Estimates for ideal, clean interfaces

CaF2(110)/Ce(001) interface | ML-predicted r2SCAN+rVV10 (remark: this method failed a lab check: a work of adhesion's change between two substrates) | work of interfacial separation per unit area 0.81 J/m2
CaFe2O4-type SrY2O4(001) with a hexagonal Hf5Ge3(10-10) overlayer | ML-predicted r2SCAN+rVV10 (remark: this method failed a lab check: work of separation) | interface separation energy 2.06 J/m2
orthorhombic Ge2ON2(110) with a cubic HfO2(110) overlayer | ML-predicted r2SCAN+rVV10 | interface separation energy 2.26 J/m2
cubic CdSe(110) with a hexagonal Zr(10-11) overlayer | ML-predicted r2SCAN+rVV10 (remark: this method failed a lab check: work of separation) | interface separation energy 2.26 J/m2
tetragonal YPO4(110) with a cubic SrS(100) overlayer | ML-predicted r2SCAN+rVV10 | interface separation energy 0.51 J/m2
rhombohedral Bi(0001) with a γ-Ni(111) overlayer | ML-predicted r2SCAN+rVV10 | interface separation energy 1.37 J/m2
Pnma Nb2C(100) on R-3c Ga2O3(10-11) | ML-predicted r2SCAN+rVV10 (remark: this method failed a lab check: work of separation) | interface separation energy 3.12 J/m2
rhombohedral LaAlO3(10-14) with a TiO2(100) (P42/mnm) overlayer | ML-predicted r2SCAN+rVV10 | interface separation energy 2.39 J/m2
Fm-3m VH2(111) on Fd-3m Ti2C(111) | ML-predicted r2SCAN+rVV10 | interface separation energy 4.49 J/m2
tetragonal Si3Ge(110) [diamond structure (100)] with a cubic YSe(100) overlayer | ML-predicted r2SCAN+rVV10 (remark: this method failed a lab check: work of separation) | interface separation energy 1.7 J/m2
Fm-3m Ir(111) on Fm-3m NbC(100) | ML-predicted r2SCAN+rVV10 | interface separation energy 3.46 J/m2
hexagonal GaS(0001) with a rhombohedral NiS(11-20) overlayer | ML-predicted r2SCAN+rVV10 (remark: this method failed a lab check: work of separation) | interface separation energy 0.28 J/m2
orthorhombic RuSb2(010) with a cubic V3Ge(111) overlayer | ML-predicted r2SCAN+rVV10 (remark: this method failed a lab check: work of separation) | interface separation energy 3.14 J/m2
B1 LiF(100) with an orthorhombic Cu3Sn(001) overlayer | ML-predicted r2SCAN+rVV10 (remark: this method failed a lab check: work of separation) | interface separation energy 0.32 J/m2
MgCu2-type YPt2(110) with a rhombohedral Y2C(10-14) overlayer | ML-predicted r2SCAN+rVV10 | interface separation energy 3.21 J/m2
orthorhombic Ca3VN3(010) with a hexagonal Co(0001) overlayer | ML-predicted r2SCAN+rVV10 (remark: this method failed a lab check: work of separation) | interface separation energy 1.31 J/m2